Estimated by a model fitted to DFT

ML-r2SCAN predicts that Be migration by the vacancy mechanism in Nb (Im-3m) (bcc, on Nb's site, paired with a vacancy of Nb) has a migration barrier of 0.89 eV.

estimated HSE06 predicts that the iron-fluorine pair (Fe_i–F_i) in α-quartz SiO2 (remark: shallow levels aren't counted) has a transition level above valence band (+1/0) of 2.81 eV.

ML-estimated HSE06 predicts that the fluorine-calcium pair (F_i–Ca_Ga) in Ga1 In1 O4 Zn1 (P2/m) (ordered alloy structure) (remark: shallow levels aren't counted) has a transition level above valence band (-1/-2) of 1.38 eV.

ML-HSE06 predicts that the sulfur-barium pair (SO–BaZn) in B4 ZnO (remark: shallow levels aren't counted) has a transition level below conduction band (+4/+2) of 2.14 eV.

ML-estimated HSE06 gives the selenium-boron pair (SeC–BSi) in 4H-SiC (P63mc) a binding energy (positive if they attract) (B_Si(-1) + Se_C(+1) → B_Si–Se_C(0)) of 1.72 eV.

ML-HSE06 gives the lithium-lithium pair (LiCu–LiCu) in Cu2 O1 (Pn-3m) a binding energy (positive if they attract) (between neutral defects) of 0.03 eV.

surrogate HSE06 gives the indium-arsenic pair (InC–AsC) in cubic diamond (C) a binding energy (positive if they attract) (between neutral defects) of 3.2 eV.

surrogate HSE06 predicts that Se on O's site next to Sn on Al's site in θ-Al2O3 (C2/m) (remark: shallow levels aren't counted) has a transition level above valence band (+3/+2) of 0.37 eV.

ML-predicted HSE06 predicts that the tellurium-iodine pair (TeO–IO) in ferroelectric orthorhombic HfO2 has a binding energy (positive if they attract) (I_O(+1) + Te_O(+2) → I_O–Te_O(+3)) of 0.57 eV.

ML-predicted HSE06 gives the lithium-beryllium pair (Li_i–Be_Al) in wurtzite AlN a binding energy (positive if they attract) (between neutral defects) of 5.78 eV.

ML-HSE06 gives the carbon-barium pair (CO–BaZr) in m-ZrO2 (remark: shallow levels aren't counted) a transition level above valence band (-1/-2) of 3.43 eV.

ML-predicted HSE06 gives Fe on B's site next to interstitial Cu in h-BN (P63/mmc) (remark: shallow levels aren't counted) a transition level above valence band (-1/-2) of 5.28 eV.

ML-estimated HSE06 gives In on La's site next to N on O's site in hexagonal La2O3 (P-3m1) a binding energy (positive if they attract) (In_La(0) + N_O(+3) → In_La–N_O(+3)) of 1.06 eV.

surrogate HSE06 predicts that the scandium-germanium pair (ScHf–GeHf) in ordered Hf0.5Zr0.5O2 (Pc) (ordered alloy structure) (remark: shallow levels aren't counted) has a transition level above valence band (0/-1) of 0.92 eV.

surrogate HSE06 predicts that Ge on Sn's site next to interstitial Na in alpha-SnO (P4/nmm) has a binding energy (positive if they attract) (Fermi level at mid-gap) of 0.1 eV.

surrogate HSE06 gives interstitial nickel diffusion in In1 P1 (F-43m) (zinc-blende, charge state +2) a migration barrier of 0.95 eV.

surrogate r2SCAN gives interstitial titanium diffusion in F1 O1 Y1 (R-3m) (rhombohedral, charge state +2) a migration barrier of 1.83 eV.

estimated r2SCAN predicts that interstitial scandium diffusion in As1 Ga1 (F-43m) (zinc-blende, charge state +3) has a migration barrier of 1.62 eV.

ML-estimated r2SCAN gives vacancy-assisted diffusion of substitutional zinc on silicon sites in Si2 Ti1 (Fddd) (C54) a migration barrier of 1.07 eV.

ML-HSE06 predicts that the oxygen-aluminum pair (OSi–AlSi) in diamond cubic Si has a binding energy (positive if they attract) (Al_Si(-1) + O_Si(+1) → Al_Si–O_Si(0)) of 1.72 eV.

ML-estimated HSE06 predicts that the silicon-chlorine pair (SiO–ClO) in monoclinic Ga2O3 has a binding energy (positive if they attract) (Cl_O(+1) + Si_O(0) → Cl_O–Si_O(+1)) of 0.22 eV.

surrogate HSE06 predicts that Be on Al's site next to interstitial Cr in rhombohedral LaAlO3 (R-3c) (remark: shallow levels aren't counted) has a transition level above valence band (+3/+2) of 0.86 eV.

ML-predicted HSE06 predicts that the fluorine-arsenic pair (FN–AsN) in hexagonal GaN (remark: shallow levels aren't counted) has a transition level above valence band (+2/0) of 2.37 eV.

surrogate r2SCAN gives interstitial vanadium diffusion in O3 Y2 (Ia-3) (bixbyite, charge state 0) a migration barrier of 1.65 eV.

ML-HSE06 predicts that the tungsten-scandium pair (WSi–ScSi) in sinoite (Si2N2O) (remark: shallow levels aren't counted) has a transition level above valence band (0/-1) of 3.66 eV.

estimated HSE06 predicts that W on Ge's site next to interstitial O in zinc-blende SiGe (F-43m) (an ordered alloy) (remark: shallow levels aren't counted) has a transition level above valence band (+2/+1) of 0.48 eV.